A fitted model's guesses for materials that may not exist (not calculations).

At the ML-r2SCAN+rVV10 level, MgRuWO8 in P1 shows a hole effective mass m_h* of 10.1 mₑ.